Predictions of a model fitted to DFT for known or invented materials.

We ran ML-HSE06 hybrid DFT on a native O interstitial in RaSr2Mo9O30 (radium strontium molybdenum oxide) (Imm2, orthorhombic) (remark: further charges may be stable) and found that its ε(0/+) − Ev is 1.7 eV.
When the Si0.28125Ge0.65625Sn0.0625/Ge0.4375Si0.5625 interface, pseudomorphic on Si0.25Ge0.75(001) is calculated with ML-HSE06 with spin–orbit coupling (remark: this method failed a lab check), the conduction-band offset (Si0.5625Ge0.4375 minus Si0.28125Ge0.65625Sn0.0625) is -0.3 eV.